According to ML-HSE06, Cs₂BeThS₄ [P2/m] has an estimated band gap of 2.79 eV.

According to ML-HSE06, ordered Zn₂GaTa₀.₁₂₅Nb₀.₈₇₅O₆ [I4mm] has an estimated band gap of 3.85 eV.

At the ML-HSE06 level, Ba6CaHf(BO3)6 [R-3] shows an estimated band gap of 6.37 eV.

According to ML-DD-RSH-CAM with spin-orbit coupling, KTcGeO₆ [I4₁/a] has an estimated band gap of 5.29 eV.

At the ML-HSE06 level, Sc₉Ga₂Mo₃CN₇ [P6̄m2] shows an estimated band gap of 0.00 eV.

At the ML-HSE06 level, BaNb₂AlCoO₉ [P2₁] shows an estimated band gap of 3.64 eV.

At the ML-HSE06 level, NaYMg₃₀O₃₂ [P4/mmm] shows an estimated band gap of 6.30 eV.

According to ML-HSE06, SrYAl₉Cd₂N₁₂ [Imm2] has an estimated band gap of 3.36 eV.

At the ML-HSE06 level, LiTaO₂ [P3̄1m] shows an estimated band gap of 2.42 eV.

According to ML-DD-r²SCANH with spin-orbit coupling, Na₂Te₂O₇ [Pnma] has an estimated band gap of 4.10 eV.

At the ML-GW (G₀W₀@r²SCAN) level, SrW₂O₅(TeO₃)₂ [P1̄] shows an estimated band gap of 4.90 eV.

According to ML-HSE06, Sr₂Ti₂O₅ [Imma] has an estimated band gap of 0.05 eV.

According to ML-HSE06, Li₃Sb₄O₁₂ [P1̄] has an estimated band gap of 2.23 eV.

According to ML-HSE06, MgW₇Sn₂Te₂ [I4/mmm] has an estimated band gap of 0.00 eV.

At the ML-HSE06 level, C₂₂H₄F₁₀N₄O₂ [P1̄] shows an estimated band gap of 2.43 eV.

According to ML-HSE06, LiRa4Bi3O12 [Cm] has an estimated band gap of 2.02 eV.

At the ML-HSE06+D3 level, Mg₅Be₇As₈ [P2₁/c] shows an estimated band gap of 1.32 eV.

At the ML-HSE06 level, Rb2BaSe2 [P-3m1] shows an estimated band gap of 3.04 eV.

At the ML-HSE06 level, Rb₄Na₂PdGe₂Se₈ [P1̄] shows an estimated band gap of 2.41 eV.

According to ML-HSE06, InSb₂Se₆ [P1̄] has an estimated band gap of 0.85 eV.

At the ML-HSE06 level, K₄CrO₄ [P4₂/nmc] shows an estimated band gap of 3.46 eV.

According to ML-HSE06, HfCr₆Ge₆ [Amm2] has an estimated band gap of 0.00 eV.

According to ML-HSE06+D3, K₂Li₂PuS₄ [C2/m] has an estimated band gap of 1.86 eV.

At the ML-HSE06 level, Li₅Mn₅O₁₂ [C2/m] shows an estimated band gap of 2.24 eV.